Task: estimate the ML-r2SCAN with HSE06's shift result for amorphous InBaTiOx (In:Ba:Ti = 47:27:26) (remark: a learned potential made the glass; this method failed a lab check).
Answer: estimated Tauc gap 3.7 eV

Q: What does ML-DFT-r2SCAN give for NdPdAgO4 [Imma] (remark: without LO-TO splitting)?
A: The top optical phonon is 584 cm⁻¹.

Task: estimate the ML-DFT-r2SCAN result for LaPd5 on GaAs(110).
Answer: interface energy -0.1 J/m²

Task: estimate the ML-DFT-HSE06 result for LiSn(MnO4)(OH) [P-1].
Answer: estimated band gap 3.0 eV

Q: What does ML-DFT-HSE06 give for the Li3CsGeO4 (001) surface [P-1] (from the bulk band edges)?
A: The ionization potential is 5.1 eV.

Task: estimate the ML-DFT-r2SCAN result for Cd3Sr deposited on amorphous HfO2 (remark: a learned potential made the glass; this method failed a lab check).
Answer: effective work function 3.3 eV

Task: estimate the ML-DFT-r2SCAN result for Y3Se4 [Cmmm].
Answer: estimated band gap 0.0 eV

Task: estimate the ML-PBEsol with spin–orbit coupling result for ZnRh2B2 [I4/mmm].
Answer: resistivity at 300 K 14 μΩ cm

Q: What does ML-r2SCAN+rVV10 give for amorphous HfPbZrOx (Hf:Pb:Zr = 60:34:6) (remark: a learned potential made the glass)?
A: The density is 8.7 g/cm³.

Q: What does ML-DFT-HSE06 give for the W3Se2S4 (10-12) surface [P-6m2] (from the bulk band edges)?
A: The ionization potential is 5.3 eV.

Q: What does ML-r2SCAN+rVV10 give for Rh (100)/single-layer BiOCl?
A: The unrelaxed work of separation is 0.8 J/m².

Q: What does ML-DFT-r2SCAN give for the (11-20) surface of FeO(OH) [R3m]?
A: The ionization potential is 5.7 eV.

Task: estimate the ML-r2SCAN+rVV10 with HSE06 band edges result for H_i in SnPt2S6 [C2/m] (remark: further charges may be stable).
Answer: transition level above valence band (0/-1) 1.7 eV

Task: estimate the ML-r2SCAN with HSE06 band edges result for LaPd3 on a GaAs (001) substrate (remark: this method failed a lab check).
Answer: electron barrier 0.6 eV

Q: What does ML-r2SCAN+rVV10 give for amorphous silicon titanium zirconium oxide (Ti/(Si+Ti+Zr) = 0.17, Zr/(Si+Ti+Zr) = 0.12) (remark: a learned potential made the glass)?
A: The Young's modulus is 66 GPa.

Q: What does ML-DFT-r2SCAN give for the (001) surface of Na2CdTe2 [Ibam]?
A: The ionization potential is 4.7 eV.